These calculated values have been blurred a little, so none is exact

At the approximate hybrid DFT (HSE06) level, a Sc substitutional on Si in 4H-silicon carbide shows a transition level above valence band (0/-1) of 0.5 eV.

At the approximate hybrid DFT (HSE06) level, a defect pair of a C substitutional on O and a Fe substitutional on Ga in β-gallia shows a transition level above valence band (+3/+1) of 3.15 eV.

According to approximate hybrid DFT (HSE06), a defect pair of an Al substitutional on Hf and a Sc substitutional on Hf in monoclinic hafnium dioxide (P21/c) (remark: the host may rearrange around Al_Hf–Sc_Hf(0)) has a transition level above valence band (0/-2) of 1.73 eV.

According to approximate hybrid DFT (HSE06), a defect pair of a C substitutional on O and a Mg substitutional on Zr in monoclinic zirconium oxide (P21/c) has a transition level above valence band (0/-2) of 3.51 eV.

According to approximate hybrid DFT (HSE06), a defect pair of a C substitutional on N and a Ge substitutional on Ga in gallium(III) nitride has a transition level above valence band (+1/0) of 0.14 eV.

According to approximate hybrid DFT (HSE06), a W substitutional on Hf in HZO (Pc) (compositionally ordered alloy) (remark: some electrons of W_Hf(-3) may be the host's own; some electrons of W_Hf(-4) may be the host's own) has a transition level above valence band (-3/-4) of 6.05 eV.

At the approximate hybrid DFT (HSE06) level, a vacancy of Ge next to a vacancy of O in rutile GeO2 (P42/mnm) (remark: v_Ge–v_O(+2) can rearrange into a lower defect; the host may rearrange around v_Ge–v_O(+2); a lower state of v_Ge–v_O(+2) may be missing; the host may rearrange around v_Ge–v_O(+1); v_Ge–v_O can rearrange into a lower defect) shows a transition level above valence band (+2/+1) of 1.02 eV.

According to approximate hybrid DFT (HSE06), a defect pair of a F substitutional on O and a La substitutional on Zr in zirconium orthosilicate (I41/amd) has a transition level above valence band (+1/0) of 0.22 eV.

At the approximate hybrid DFT (HSE06) level, a beryllium–oxygen divacancy in wurtzite beryllia (P63mc) shows a transition level above valence band (0/-1) of 5.09 eV.

At the approximate hybrid DFT (HSE06) level, a defect pair of an Y substitutional on Ca and a F self-interstitial in cubic calcium fluoride (remark: the host may rearrange around Y_Ca–F_i(-1)) shows a transition level above valence band (0/-1) of 8.78 eV.

At the approximate hybrid DFT (HSE06) level, a defect pair of a Cu substitutional on Zn and a Ga substitutional on Zn in zinc(II) oxide shows a transition level above valence band (+1/0) of 2.76 eV.

At the approximate hybrid DFT (HSE06) level, Sc on Al's site in wurtzite AlN (P63mc) (remark: at or just beyond a band edge in HSE06) shows a transition level above valence band (0/-1) of 5.46 eV.